Machine-learning estimates, not calculations

Task: estimate the ML-HSE06 result for the S_C–B_Si center in 3C-silicon carbide (No. 216).
Answer: binding energy (positive if they attract) (between neutral defects) 3.93 eV

Q: What does estimated HSE06 give for the Kᵢ–Fe_Hf center in monoclinic hafnia (No. 14)?
A: The binding energy (positive if they attract) (Fe_Hf(-1) + K_i(+1) → Fe_Hf–K_i(0)) is 0.74 eV.

Q: What does ML-estimated HSE06 give for Li on Al's site next to interstitial Li in alpha-Al2O3 (R-3c)?
A: The binding energy (positive if they attract) (Li_Al(-2) + Li_i(+1) → Li_Al–Li_i(-1)) is 1.53 eV.